Estimates for ideal, clean interfaces

ML-predicted r2SCAN+rVV10 gives Ti3Al(10-10) (P6_3/mmc) on top of Ag2ZnSiO4(010) (Pc) (remark: this method failed a lab check: work of separation) a work of separation per unit area of 3.26 J m-2.

ML-predicted r2SCAN+rVV10 predicts that Fe3O4(110) (Fd-3m) on top of PtAl(110) (P2_13) has a work of separation per unit area of 1.94 J m-2.

ML-predicted r2SCAN+rVV10 predicts that BaMg2P2(10-11) (P-3m1) on top of CsPbBr3(100) (Pm-3m) has a work of separation per unit area of 0.68 J m-2.

ML-predicted r2SCAN+rVV10 predicts that LiCoO2(10-14) (R-3m) on top of Cu3VSe4(100) (P-43m) has a work of separation per unit area of 0.84 J m-2.

ML-predicted r2SCAN+rVV10 predicts that Ga(010) on KBr(110) (rock salt structure) (remark: this method failed a lab check: a work of adhesion's change between two substrates) has an interface separation energy of 0.4 J m-2.

ML-predicted r2SCAN+rVV10 gives P4/nmm PrOCl(001) on P212121 BeO2H2(001) a work of separation per unit area of 0.39 J m-2.

ML-predicted r2SCAN+rVV10 gives ScSi(111) (Cmcm) on top of Pd16S7(110) (I-43m) a work of separation per unit area of 3.28 J m-2.

ML-predicted r2SCAN+rVV10 predicts that I41/amd YSi2(103) on P63/mmc Tm(0001) has a work of separation per unit area of 2.7 J m-2.

ML-predicted r2SCAN+rVV10 predicts that Ir2P(110) (Fm-3m) on top of Rb2O(110) (Fm-3m) (remark: this method failed a lab check: work of separation) has a work of separation per unit area of 1.24 J m-2.

ML-predicted r2SCAN+rVV10 gives Zn(0001) (P6_3/mmc) on top of Si(111) (Fd-3m) (remark: this method failed a lab check: work of separation) a work of separation per unit area of 1.81 J m-2.

ML-predicted r2SCAN+rVV10 gives P63/mmc Ti(0001) on P-3m1 HfSe2(0001) (remark: this method failed a lab check: work of separation) a work of separation per unit area of 1.76 J m-2.

ML-predicted r2SCAN+rVV10 gives Ca(111) on MgWO4(010) (wolframite structure) (remark: this method failed a lab check: a work of adhesion's change between two substrates) an interface separation energy of 1.21 J m-2.

ML-predicted r2SCAN+rVV10 gives HfB12(111) (Fm-3m) on top of LaN(100) (Fm-3m) (remark: this method failed a lab check: work of separation) a work of separation per unit area of 2.65 J m-2.

ML-predicted r2SCAN+rVV10 gives Cr(100) (Im-3m) on top of VB(010) (Cmcm) a work of separation per unit area of 6.68 J m-2.

ML-predicted r2SCAN+rVV10 gives Al(111) (Fm-3m) on top of CuAl(10-1) (C2/m) a work of separation per unit area of 2.08 J m-2.

ML-predicted r2SCAN+rVV10 gives Ta(110)/WO2(100) (remark: this method has passed no lab check, and failed one on pairs that react) an interface separation energy of 3.32 J m-2.

ML-predicted r2SCAN+rVV10 predicts that Ta(110)/TiO2-ended BaTiO3(001) (remark: this method failed a lab check: a work of adhesion's change between two substrates) has an interface separation energy of 3.13 J m-2.

ML-predicted r2SCAN+rVV10 gives Ti8C5(01-15) (R-3m) on top of NbB(010) (Cmcm) a work of separation per unit area of 4.64 J m-2.

ML-predicted r2SCAN+rVV10 gives MgCl2(0001) (P-3m1) on top of KPrS2(0001) (R-3m) a work of separation per unit area of 0.18 J m-2.

ML-predicted r2SCAN+rVV10 predicts that P63/mmc NiAs(10-10) on F-43m ScNiSb(110) (remark: this method failed a lab check: work of separation) has a work of separation per unit area of 1.93 J m-2.

ML-predicted r2SCAN+rVV10 gives Hf3Ge2(100) (P4/mbm) on top of W(100) (Pm-3n) a work of separation per unit area of 4.91 J m-2.

ML-predicted r2SCAN+rVV10 gives HoRh(111) (Pm-3m) on top of TiSi2(001) (Fddd) a work of separation per unit area of 3.8 J m-2.

ML-predicted r2SCAN+rVV10 predicts that Mg(0001) (P6_3/mmc) on top of CuI(111)B (F-43m) (remark: this method failed a lab check: work of separation) has a work of separation per unit area of 0.4 J m-2.

ML-predicted r2SCAN+rVV10 gives Pd2Si(10-10) (P-62m) on top of ZnGeAs2(110) (I-42d) (remark: this method failed a lab check: work of separation) a work of separation per unit area of 1.8 J m-2.